These calculated values have been blurred a little, so none is exact

## m-HfO2, W substituting for Hf paired with the Sc-on-Hf substitution at nearest-neighbour distance
approximate HSE06 results
transition level above valence band (-1/-2): 5.53 eV

## wurtzite GaN, Si substituting for Ga next to the Li_Ga substitutional defect
approximate HSE06 results
association energy for Li_Ga(0) + Si_Ga(+1) → Li_Ga–Si_Ga(+1): -0.21 eV